ML-r2SCAN+rVV10 with HSE06 band edges predicts that orthorhombic zinc orthostannate (101) [spinel (111)] on enargite-type copper selenophosphate (010), lattice match 2 has a valence band step from Cu₃PSe₄ to Zn₂SnO₄ of -1.3 eV.
ML-r2SCAN+rVV10 with HSE06 band edges predicts that R-3c AlF3(01-12) on P3221 SiO2(10-10) has a valence band step from SiO₂ to AlF₃ of -1.8 eV.